crystal & symmetry & case & method & remark & result \\
\hline
Cu2Hg8In & C2/m & - & ML-r²SCAN & - & ΔH$_{f}$ 0.07 eV atom⁻¹ \\
ordered BeGeAs$_{0.5}$P$_{1.5}$ & P$\bar{1}$ & - & ML-r²SCAN & - & ε(0) 11.2 \\
hafnium in copper at 650 K & - & - & ML-r²SCAN & - & GB segregation free energy -0.84 eV \\
Al0.5In0.5N/In0.125Al0.5625Ga0.3125N on GaN(10−10) & - & - & ML-HSE06 + spin-orbit coupling & this method failed a lab check & CBM of the second layer relative to the first layer 0.75 eV \\
ordered Cd$_{0.75}$Zn$_{0.25}$O & R$\bar{3}$m & - & ML-r²SCAN & - & CBM effective mass 0.149 mₑ \\
La$_{2}$ON & C2/c & - & ML-r²SCAN & - & bare plasma frequency ω$_{pl}$ 4.91 eV \\
LaPdMgVO$_{6}$ & Pc & - & ML-HSE06 & - & predicted band gap 2.36 eV \\
Ba2Cd2SeSO2 & C2, No. 5 & antisite cadmium on the sulfur sublattice & ML-r²SCAN with HSE06 band edges & further charges may be stable & ε(1+/0) − E$_{v}$ 1.83 eV \\
CaMnSb$_{4}$O$_{12}$ & Cmmm & (010) slab & ML-r²SCAN & - & ionisation energy 5.73 eV \\
La$_{2}$InCo & Cmcm & (130) slab & ML-r²SCAN & - & γ$_{surf}$ 0.77 J/m² \\
Cu2ZnGeS2Se2 & C2, No. 5 & - & ML-r²SCAN+rVV10 & - & lattice contribution to the thermal conductivity at 300 K (directional average, single isotope per element, r2SCAN + BTE) 6.7 W/m-K \\
CoAl/c-BN(001) Schottky contact & - & - & ML-r²SCAN with HSE06 band edges & this method failed a lab check & Φ$_{Bn}$ 2.90 eV \\
Y$_{3}$Mg$_{3}$Au$_{2}$Pb & P$\bar{6}$2m & - & ML-r²SCAN & - & ΔH$_{f}$ -0.68 eV atom⁻¹ \\
Hf$_{2}$Zn & I4/mcm & (101) slab & ML-PBEsol & - & γ$_{surf}$ 2.03 J/m² \\
NCs4AlF4 & P42/mbc & - & ML-r²SCAN and r²SCAN+rVV10 & - & high-frequency relative permittivity 2.81 \\
Bi$_{10}$MnO$_{9}$Br$_{10}$ & P$\bar{4}$ & (111) slab & ML-r²SCAN+rVV10 & - & ionisation energy 5.31 eV \\
K$_{2}$NaBO$_{3}$ & C2 & - & ML-r²SCAN & - & ε(0) 6.9 \\
TaSbF$_{10}$ & P$\bar{1}$ & one tantalum and one antimony atom with their lattice sites swapped, charge: 0 & ML-r²SCAN+rVV10 & - & antisite pair formation energy (nearby sites) 0.25 eV \\
ScAlBr3O & P1 & - & ML-r²SCAN+rVV10 & - & m$_{h}$* 6.2 mₑ \\
Rh(110)/1L GaS contact & - & - & ML-r²SCAN+rVV10 with HSE06 band edges & this method failed a lab check & Φ$_{Bn}$ 0.97 eV \\
Pd(111) on ZrC(001) (rock salt structure) & - & - & ML-r²SCAN+rVV10 & this method failed a lab check & W$_{sep}$ 3.24 J/m² \\
Nb$_{3}$Te(110) (Pm$\bar{3}$n) on an YNiBi(100) (F$\bar{4}$3m) substrate & - & - & ML-r²SCAN+rVV10 with HSE06 band edges & this method failed a lab check & Φ$_{Bn}$ 0.17 eV \\
Ni$_{15}$Zn$_{8}$P$_{6}$ & R3 & - & ML-r²SCAN & - & ΔH$_{f}$ -0.39 eV atom⁻¹ \\
Ba$_{2}$HfF$_{8}$ & Cm & (10$\bar{1}$) slab & ML-r²SCAN & - & γ$_{surf}$ 0.46 J/m² \\